Predictions of a model fitted to DFT for possibly hypothetical materials (not calculations):

MgB2 deposited on AlGaN2(000-1) | ML-DFT (r2SCAN) | γ_int 0.3 J m-2
O4ScTa in Cmmm, orthorhombic | ML-DFT (r2SCAN) | effective mass of holes 1.9 m₀